At the ML-r2SCAN shifted to the HSE06 gap level, ThP2O6(SeO3) in Pbcm shows an estimated onset above band gap of 0.111 eV. At the ML-r2SCAN+rVV10 shifted to the HSE06 gap level, BiCa3P in #59 shows an estimated onset above band gap of 0.339 eV. At the ML-r2SCAN shifted to the HSE06 gap+SOC level, indium oxybromide (InOBr) in #129 shows an estimated onset above band gap of 0.247 eV. According to ML-r2SCAN+rVV10 shifted to the HSE06 gap, Sr6Te4SeS in #2 has an estimated onset above band gap of 0.665 eV. At the ML-r2SCAN shifted to the HSE06 gap+SOC level, GaZnAgSe3 in #122 shows an estimated onset above band gap of 0.102 eV. According to ML-r2SCAN shifted to the HSE06 gap, Co3Ta2MgSb3 in #9 has an estimated onset above band gap of 0.263 eV. At the ML-r2SCAN+rVV10 shifted to the HSE06 gap level, GeH5I5O6PbS in #2 shows an estimated onset above band gap of 0.147 eV. At the ML-r2SCAN+rVV10 shifted to the HSE06 gap level, CuC4N10H10Br2 in P-1 shows an estimated onset above band gap of 0.215 eV. At the ML-r2SCAN+U shifted to the HSE06 gap level, CuTlCo2O6 in #14 shows an estimated onset above band gap of 0.139 eV. According to ML-r2SCAN+rVV10 shifted to the HSE06 gap, O12H10Mg2N16 in #2 has an estimated onset above band gap of 0.047 eV. At the ML-r2SCAN shifted to the HSE06 gap level, RhIn2SrBa2F18 in #4 shows an estimated onset above band gap of 0.018 eV. According to ML-r2SCAN+rVV10 shifted to the HSE06 gap, USrLi2Cl8 in #65 has an estimated onset above band gap of 1.121 eV.